Machine-learning estimates, not calculations

Calculations on Mg_C-B_C in 4H-SiC (space group #186) with ML-predicted HSE06 yield a binding energy of the complex (> 0 is attractive) for B_C⁻ + Mg_C²⁻ -> (B_C-Mg_C)³⁻ of -0.91 eV.
With ML-HSE06, we obtain for a complex of a substitutional zinc dopant and a substitutional vanadium dopant in diamond cubic Si (space group #227) a binding energy of the complex (> 0 is attractive) for vanadium_Si⁺ + Zn_Si⁻ -> (vanadium_Si-Zn_Si)⁰ of 1.31 eV.
With ML-predicted HSE06, we obtain for Niᵢ-W_Zr in m-ZrO₂ (remark: shallow levels aren't counted) a (3+/2+) thermodynamic transition level below the conduction band edge of 2.69 eV.
Calculations on Sn_Si-Sn_Si in β-Si₃N₄ with ML-predicted HSE06 yield a binding energy of the complex (> 0 is attractive) for Sn_Si²⁻ + Sn_Si⁰ -> (Sn_Si-Sn_Si)²⁻ of 0.15 eV.
With ML-estimated HSE06, we obtain for Hᵢ-K_Ga in wurtzite GaN (space group #186) a binding energy of the complex (> 0 is attractive) for Fermi level at the conduction band minimum of 1.48 eV.
Calculations on Si_Al-Be_Al in alpha-Al₂O₃ (space group #167) with estimated HSE06 (remark: shallow levels aren't counted) yield a (0/2−) thermodynamic transition level above the valence band edge of 7.36 eV.
With ML-predicted HSE06, we obtain for Niᵢ-Ca_Hf in monoclinic HfO₂ (space group #14) (remark: shallow levels aren't counted) a (2+/+) thermodynamic transition level above the valence band edge of 0.26 eV.
With ML-predicted HSE06, we obtain for interstitial Cu next to interstitial F in bixbyite In2O3 (space group Ia-3) (remark: shallow levels aren't counted) a (+/0) thermodynamic transition level above the valence band edge of 1.79 eV.
With estimated HSE06, we obtain for Oᵢ-V_Hf in ordered Hf₀.₅Zr₀.₅O₂ (space group #7) (an ordered alloy) a binding energy of the complex (> 0 is attractive) for neutral pair from neutral constituents of 2.2 eV.